Machine-learning estimates, not calculations

With ML-predicted HSE06, we obtain for Cl on the O site next to Mg in place of one Sc atom in C-type Sc2O3 a binding energy evaluated at the conduction band's bottom of 0.4 eV.